Learned estimates of DFT results for possibly hypothetical materials.

Q: What does ML-r2SCAN+rVV10 give for orthorhombic Ba5CaSi3P8 (space group #36) (T = 300 K)?
A: The isotope-pure lattice thermal conductivity (LTC) is 1.65 W/(m·K).